Neither calculated nor measured, every value below is a machine-learned model's estimate of what the named method would find. Some random noise has been added.

For the Mo monovacancy adjacent to a single Sc atom replacing Mo in ML MoS₂, we find the estimated hybrid DFT (HSE06) neutral-pair binding energy (positive when the pair is more stable than its separate neutral parts) to be 0.5 eV.
Applied to the molybdenum–palladium complex (Mo_Ge–Pd_Ge) in Ge (germanium), estimated hybrid DFT (HSE06) gives the binding energy (positive if they attract) (between neutral defects) as 0.7 eV.
When Na on Cu's site next to Na on Cu's site in Cu2O (Pn-3m) is treated with estimated hybrid DFT (HSE06), the binding energy (positive if they attract) (between neutral defects) is 1.2 eV.
The table lists the estimated hybrid DFT (HSE06) attachment energy (one extra neutral interstitial joining a neutral cluster, positive if bound) for diamond-cubic Ge (Fd-3m) containing an interstitial Li atom attached to the vacancy-centred SbV cluster as 1.37 eV.
For a Nᵢ-O_C pair in 4H-SiC, we find the estimated hybrid DFT (HSE06) pairing energy (positive means attraction) for neutral defects to be 3.59 eV.
With estimated hybrid DFT (HSE06), the complex binding energy (neutral defects, > 0 is attractive) for the B-Pt pair (B_Al–Pt_i) in wurtzite AlN (P63mc, no. 186) is 3.5 eV.
The predicted association energy for neutral defects (positive if bound) for a P–Na defect pair (P_W–Naᵢ) in 2H-tungsten disulphide (P6₃/mmc), using estimated hybrid DFT (HSE06), is about 1.3 eV.
The estimated DFT (r2SCAN) data give the segregation energy (negative when the best interface site is more stable than a site inside the semiconductor) for the Zr₅Ge₃/SiGe(110) heterointerface hosting a substitutional N atom (remark: an idealized interface) as -4.22 eV.
Estimated hybrid DFT (HSE06) predicts the binding energy (positive if they attract) (between neutral defects) for the complex formed by Hf replacing Si and Nb replacing Si in zinc-blende Si0.5Ge0.5 (ordered alloy phase) to be 0.73 eV.
The estimated hybrid DFT (HSE06) prediction for the E_b (positive if bound) for neutral defects of the Te–Ga complex (Te_Si–Ga_Si) in Si-I is about 1.96 eV.
[estimated hybrid DFT (HSE06)] The E_bind for neutral defects (energy cost of separating the pair) for Cr on Si's site next to vanadium on Si's site in zinc-blende SiGe (F-43m, an ordered alloy) is 1.2 eV.
The predicted work of adhesion (energy per area to part the interface into relaxed surfaces, leaving the impurity where the energy is lower) for Ir(111) in contact with rhombohedral MoB2-type MoB₂(011̄2) across an interface containing Mn at an areal density of 10.4 nm^-2 (remark: not checked against measurements), using estimated DFT (r2SCAN), is 4.91 J/m^2.
The estimated hybrid DFT (HSE06) value of the binding energy (cost of moving the two defects far apart, all species neutral) for ML WSe₂ containing Na on the W sublattice and an added Ni atom on top of the layer as nearest neighbours is 1.9 eV.
